# Learned estimates of DFT results for known or invented materials

We ran ML-HSE06+SOC on the InxAl1−xP (x = 0.8125)/In0.0625Al0.0625Ga0.875As interface on GaAs(001) (remark: this method failed a lab check) and found that its CBM of In0.0625Al0.0625Ga0.875As relative to In0.8125Al0.1875P is -0.15 eV.
We ran ML-HSE06+SOC on the CdTe/Hg0.25Cd0.625Mg0.125Te interface on Zn0.1875Cd0.8125Te(001) (remark: this method failed a lab check) and found that its CBM of Hg0.25Cd0.625Mg0.125Te relative to CdTe is -0.23 eV.
We ran ML-HSE06+SOC on GaAs/GaAs0.5625P0.4375 on Ge(001) (remark: this method failed a lab check) and found that its CBM of GaAs0.5625P0.4375 relative to GaAs is 0.22 eV.
When the CdS1−xSex (x = 0.4375)/InP interface on InP(001) is calculated with ML-HSE06+SOC (remark: this method failed a lab check), the CBM of InP relative to CdS0.5625Se0.4375 is 0.26 eV.